According to ML-r2SCAN+rVV10, Hg2 Na3 Pb30 S2 Se33 (No. 2) has a shear modulus G of 20.9 GPa. According to ML-r2SCAN+rVV10, amorphous Si22Ge39Te39 (remark: a learned potential made the glass) has a formation energy per atom of 0.10 eV/atom.